{"formula": "a-Al0.6Ca0.4O1.3 gate dielectric on GaN", "xc": "ML-r2SCAN with hybrid band edges", "remark": "a learned potential made the glass; this method failed a lab check", "conduction-band edge of Al0.6Ca0.4O1.3 above that of GaN [eV]": 2.07}
{"formula": "GaEuTeO6 (11-22)", "sg": "P312", "case": "from the bulk band edges", "xc": "ML-r2SCAN+U", "ionization potential (IP) [eV]": 7.32}
{"formula": "V3GeSb2", "sg": "P3m1", "case": "(11-20) surface", "xc": "ML-r²SCAN", "electron work function [eV]": 4.48}
{"formula": "V5Na3O14 (2-1-11)", "sg": "P31m", "xc": "ML-r²SCAN", "ionization potential (IP) [eV]": 7.26}
{"formula": "Cs2C2O4", "sg": "P21/c", "case": "cesium-on-carbon antisite (Cs(C))", "xc": "ML-DD-RSH-CAM", "remark": "further charges may be stable", "transition level ε(0/-) measured from the VBM [eV]": 4.29}
{"formula": "MgAg(110) [Pm-3m] on Ga2O3(0001) [R-3c]", "xc": "ML-r2SCAN+rVV10 with HSE06 band edges", "remark": "this method failed a lab check", "electron barrier height [eV]": 0.56}
{"formula": "V16FeSi7O56", "sg": "P-1", "xc": "ML-r2SCAN+rVV10", "bulk elastic modulus [GPa]": 48.7}
{"formula": "Ni(100)–monolayer ZrS2 interface", "xc": "ML-r2SCAN+rVV10 with HSE06 band edges", "remark": "this method failed a lab check", "electron barrier height [eV]": 0.54}
{"formula": "BiPbO3 (111)", "sg": "P21/c", "case": "from the bulk band edges", "xc": "ML-r²SCAN", "ionization potential (IP) [eV]": 5.45}
{"formula": "monolayer MoSe2 on Zr(10-10)", "xc": "ML-r2SCAN+rVV10 with HSE06 band edges", "remark": "this method failed a lab check", "electron barrier height [eV]": 0.84}
{"formula": "Tl(10-10)–monolayer BiOI interface", "xc": "ML-r2SCAN+rVV10 with HSE06 band edges", "remark": "this method failed a lab check", "electron barrier height [eV]": -0.54}
{"formula": "β-In0.5Ga1.5O3/β-AlIn0.25Ga0.75O3 on β-Al1.25Ga0.75O3(−201)", "xc": "an ML model of a dielectric-dependent hybrid+SOC", "remark": "this method failed a lab check", "valence-band edge of β-In0.5Ga1.5O3 above that of β-AlIn0.25Ga0.75O3 [eV]": 0.40}